These calculated values have been blurred a little, so none is exact

At the approximate HSE06 level, the Ga_Si-C_i pair in 4H-SiC (P63mc) shows a thermodynamic 0/-1 level above the valence band of 1.81 eV.
At the approximate HSE06 level, the S_O-Ta_Hf pair in monoclinic HfO2 (P21/c) (remark: a level of S_O–Ta_Hf may be missing) shows an energy of the +3/+1 transition above the valence band top of 1.62 eV.
At the approximate HSE06 level, the O monovacancy as a nearest neighbour of a single N atom replacing O in alpha-quartz SiO2 (remark: N_O–v_O(0) has rearranged away from the named sites) shows a location of ε(0/-1) above the valence band edge of 5.69 eV.
According to approximate HSE06, lanthanum replacing a hafnium atom beside lanthanum in place of one hafnium atom in Hf0.5Zr0.5O2 in hafnia's polar orthorhombic form, with Hf and Zr in alternate (001) planes (remark: the host may rearrange around La_Hf–La_Hf(+2); the host may rearrange around La_Hf–La_Hf(0); La_Hf–La_Hf can rearrange into a lower defect) has a E(+2/0) − E_VBM of 0.24 eV.